Approximate values from a learned model for materials that may not exist:

ML-r²SCAN predicts that CuGaSr2 (No. 11) has a root-mean-square Fermi velocity of 3.94 ×10⁵ m/s. ML-r²SCAN gives Ge2Ni2Pd (No. 139) a root-mean-square Fermi velocity of 6.20 ×10⁵ m/s. ML-r²SCAN gives Ca5Cu2Si (C2) a root-mean-square Fermi velocity of 3.06 ×10⁵ m/s. ML-r2SCAN+rVV10 predicts that AgBa12Te5 (No. 12) has a root-mean-square Fermi velocity of 2.12 ×10⁵ m/s. ML-r²SCAN predicts that Ga4SiSr2Zn3 (No. 6) has a root-mean-square Fermi velocity of 7.54 ×10⁵ m/s. ML-r²SCAN gives B3MoNiW2 (No. 63) a root-mean-square Fermi velocity of 4.56 ×10⁵ m/s. ML-r²SCAN predicts that Bi3CoZn4 (No. 123) has a root-mean-square Fermi velocity of 6.88 ×10⁵ m/s. ML-r²SCAN predicts that La2Mn4AlSi3 (P-4m2) has a root-mean-square Fermi velocity of 2.29 ×10⁵ m/s.